Learned estimates of DFT results for real and hypothetical materials.

* copper gallium diselenide [I-42d], Cu self-interstitial (Cu_{i}): ML-r²SCAN with HSE06 band edges (remark: further charges may be stable) charge-state transition level (+1/0) referenced to the VBM 1.35 eV
* tetragonal AlGaAg2Te4 [No. 82], thulium on the silver site: ML-r²SCAN+rVV10 with HSE06 band edges (remark: further charges may be stable; 4f levels left out) charge-state transition level (+1/0) referenced to the VBM 1.34 eV
* cadmium sulfide [P63mc], Cd self-interstitial (Cd_{i}): ML-HSE06 hybrid DFT (remark: further charges may be stable) charge-state transition level (+1/0) referenced to the VBM 2.07 eV
* Sr6In6Ge3TeO24 [P-1], interstitial In: ML-HSE06 hybrid DFT (remark: further charges may be stable) charge-state transition level (+1/0) referenced to the VBM 3.25 eV